{"formula": "SrAl2O4", "sg": "P1", "xc": "ML-r2SCAN+rVV10 shifted to the HSE06 gap", "Abbe number Vd": 60}
{"formula": "Lu(SH)2Br", "sg": "P21/m", "xc": "ML-r2SCAN+rVV10 shifted to the HSE06 gap", "Abbe number Vd": 22}
{"formula": "Na2YGe2O7H", "sg": "C2/c", "xc": "ML-r2SCAN+rVV10 shifted to the HSE06 gap", "Abbe number Vd": 51}
{"formula": "NbAlPtO6", "sg": "Cc", "xc": "ML-r2SCAN shifted to the HSE06 gap + spin-orbit coupling", "Abbe number Vd": 13}
{"formula": "HgSbF7", "sg": "R3c", "xc": "ML-r2SCAN+rVV10 shifted to the HSE06 gap", "Abbe number Vd": 50}
{"formula": "C9H11NO3Se", "sg": "P21/m", "xc": "ML-r2SCAN+rVV10 shifted to the HSE06 gap", "Abbe number Vd": 20}
{"formula": "C12H9BrN2O2V", "sg": "P-1", "xc": "ML-r2SCAN+rVV10 shifted to the HSE06 gap", "Abbe number Vd": 15}
{"formula": "Rb6CoNiO7", "sg": "P21/c", "xc": "ML-r2SCAN+U shifted to the HSE06 gap", "Abbe number Vd": 7}
{"formula": "C13H10CrO5", "sg": "P-1", "xc": "ML-r2SCAN+rVV10 shifted to the HSE06 gap", "Abbe number Vd": 13}
{"formula": "Nb3YO9", "sg": "P21", "xc": "ML-r2SCAN shifted to the HSE06 gap", "Abbe number Vd": 25}
{"formula": "Ba3Dy4O9", "sg": "R32", "xc": "ML-r2SCAN shifted to the HSE06 gap", "Abbe number Vd": 37}
{"formula": "ZnHfB2O6", "sg": "R-3", "xc": "ML-r2SCAN+rVV10 shifted to the HSE06 gap", "Abbe number Vd": 58}